Machine-learning estimates for known or invented materials:

At the ML-DFT-r2SCAN level, the (110) surface plane of Nd2Si2O7 (neodymium disilicate) (No. 227) (remark: 4f levels left out) shows an ionisation energy of 5.15 eV. According to ML-r2SCAN+rVV10, the (3-1-21) surface plane of RbNaHg2I6 (No. 146) has an ionisation energy of 6.25 eV. According to ML-r2SCAN+rVV10, the (101) surface of CaMgS2 (P4/mmm) has an ionisation energy of 5.33 eV. According to ML-DFT-r2SCAN, the (010) surface of ScAlTa2O8 (Imm2) has an ionisation energy of 7.68 eV. At the ML-r2SCAN+rVV10 level, the (010) surface plane of Rb4Ag2SbP (No. 38) shows an ionisation energy of 2.07 eV. At the ML-DFT-r2SCAN level, the (011) surface plane of BaGeO3 (barium germanate) (No. 62) shows an ionisation energy of 5.15 eV. At the ML-DFT-r2SCAN level, the (101) surface plane of Mg5Tl2O8 (No. 139) shows an ionisation energy of 5.64 eV. At the ML-r2SCAN+U level, the (310) surface plane of TlFeO(CO3) (No. 18) shows an ionisation energy of 5.91 eV. At the ML-r2SCAN+rVV10 level, the (11-1) surface plane of LiZn2GaS4 (No. 15) shows an ionisation energy of 6.20 eV. According to ML-DFT-r2SCAN, the (100) surface plane of Cs2YPuSe4 (No. 10) has an ionisation energy of 2.05 eV. According to ML-r2SCAN+rVV10, the (010) surface plane of Na3Er2IrS6 (No. 12) (remark: 4f levels left out) has an ionisation energy of 4.39 eV. At the ML-DFT-r2SCAN level, the (102) surface plane of InGa4As5 (No. 82) shows an ionisation energy of 5.16 eV. According to ML-DFT-r2SCAN, the (11-20) surface plane of Li2PbGeS3 (No. 160) has an ionisation energy of 4.82 eV. According to ML-DFT-r2SCAN, the (10-1) surface of Ca2WO5 (P21/c) has an ionisation energy of 6.45 eV. At the ML-DFT-r2SCAN level, the (110) surface plane of AgBiMo2O8 (No. 12) shows an ionisation energy of 6.92 eV. At the ML-r2SCAN+D4 level, the (01-13) surface plane of TiIBr (No. 156) shows an ionisation energy of 4.52 eV.